Rough figures, taken from calculations and perturbed at random

| Compound | Symmetry | Case | Theory | Remark | Thermodynamic +1/0 level above the valence band [eV] |
|---|---|---|---|---|---|
| monoclinic HfO2 | P21/c | Ba on Hf's site | approximate HSE06 | the host may rearrange around Ba_Hf(+1); a lower state of Ba_Hf(+1) may be missing; the host may rearrange around Ba_Hf(0) | 1.28 |